Machine-learning estimates, not calculations

At the ML-r²SCAN+rVV10 level, Pm-3m YPt3(111) on R-3 MgTiO3(0001) (remark: this method failed a lab check: work of separation) shows a work of separation of 1.33 J/m².
At the ML-r²SCAN+rVV10 level, Fm-3m Co(100) on Pna21 MgSiN2(100) (remark: this method failed a lab check: work of separation) shows a work of separation of 2.33 J/m².
According to ML-r²SCAN+rVV10, I4/mmm KAgO(110) on P-3m1 Ge2As2Te5(0001) has a work of separation of 0.35 J/m².
According to ML-r²SCAN+rVV10, P21/m Ta2Se3(10-1) on I41/a AgTcO4(101) (remark: this method failed a lab check: work of separation) has a work of separation of 0.64 J/m².
At the ML-r²SCAN+rVV10 level, fluorite-type NiSi2(111) covered by Td-TaIrTe4(001) shows a work of separation of 0.57 J/m².
At the ML-r²SCAN+rVV10 level, cubic ZnS(110) covered by cubic ZrN(100) (remark: this method failed a lab check: work of separation) shows a work of separation of 1.02 J/m².
According to ML-r²SCAN+rVV10, tetragonal Ni3P(110) covered by orthorhombic VB(010) has a work of separation of 5.09 J/m².
According to ML-r²SCAN+rVV10, fcc Pt(110) covered by TaN(10-11) (P-62m) has a work of separation of 4.02 J/m².